According to ML-r²SCAN+U, Sr2YNi2FeO7 [Ima2, no. 46] has a hole mass of 0.84 m_e.

According to ML-DFT-r2SCAN, Ti4NiCu(100) surface [P4/mmm, no. 123] has a surface energy of 2.31 J/m².

According to ML-DFT-r2SCAN, MgEu(OH)2I2 [P3m1, no. 156] has a mean electron mass of 0.34 electron masses.

At the ML-DFT-HSE06 level, BaMgS2 [Pmc21] shows an estimated band gap of 3.10 eV.

According to ML-DFT-r2SCAN, SrBeGe [P6_3/mmc, no. 194] has a resistivity at 300 K of 60 μΩ cm.

According to ML-r²SCAN+rVV10 with HSE06 band edges, Fm-3m ScSb(100) on R-3c GaF3(10-14) (remark: this method failed a lab check) has an electron barrier of 1.18 eV.

At the ML-r²SCAN+rVV10 level, Tl2ZnTcCl8 [P-1] shows a mean electron mass of 9.5 electron masses.

According to ML-DFT-r2SCAN, HfTaCS [P-6m2, no. 187] has a bulk modulus of 207 GPa.

At the ML-DFT-r2SCAN level, SrTlFeMoO6 [P2_1, no. 4] shows an energy of formation of -2.09 eV per atom.

At the ML-DFT-r2SCAN level, Ca2Sc2O5 [Cm, no. 8] (remark: without LO-TO splitting) shows a top optical phonon of 656 cm⁻¹.

According to ML-r²SCAN+rVV10, P-6m2 WN(10-12) on I-43d Cu15Si4(100) (remark: this method failed a lab check) has a work of separation of 3.89 J/m².

At the ML-RPBE level, the (010) surface of Zn2ScO2N [Cmc21] shows an adsorption energy of OH by RPBE of 0.82 eV.

According to ML-RPBE, Pd3Ga2Sn4(01-12) surface [P-3m1, no. 164] has an adsorption energy of H by RPBE of 0.26 eV.

According to ML-DD-RSH-CAM, antisite As on the Si sublattice in Al4SiAs2Te [I-4, no. 82] (remark: further charges may be stable) has a transition level above valence band (+1/0) of 1.63 eV.

At the ML-r²SCAN+rVV10 level, the W(100)/ZrNCl monolayer junction shows a unrelaxed work of separation of 1.16 J/m².

According to ML-r²SCAN+rVV10, AgCu2NbTe4 [P-42m, no. 111] (temperature: 300) has a mean lattice thermal conductivity with one isotope of each element at 300 K by the Boltzmann equation in r2SCAN of 4.2 W/(m K).

According to ML-DFT-r2SCAN, Y6Th3SbP2N6(10-12) surface [P6_3/mmc, no. 194] has a work function of 2.93 eV.

According to ML-DFT-r2SCAN, a-Si24.4Al9.9Sr5.1O44.2N16.4 (remark: a learned potential made the glass) has a formation energy of -2.47 eV/atom.

According to ML-r²SCAN+rVV10, the LuOBr homobilayer (remark: this method failed a lab check) has a work of separation of 0.272 J/m².

According to ML-DFT-r2SCAN, amorphous Mg77Ta23 oxynitride with 24% N (remark: a learned potential made the glass) has a formation energy of -2.38 eV/atom.

At the ML-DFT-r2SCAN level, TlSmMo2O8 [P4/nnc, no. 126] shows an electronic permittivity of 3.96.

According to ML-DFT-r2SCAN, Ti2Hf3Ge4(102) surface [P2_1/c, no. 14] has a work function of 4.04 eV.

According to ML-DFT-r2SCAN, Rh and Ni on each other's sites in RhNiSi [Pnma] (charge: 0) has an energy to exchange two nearby atoms of 0.39 eV.

At the ML-DFT-r2SCAN level, CaSr3Ir8 [R3m, no. 160] shows a shear modulus of 57 GPa.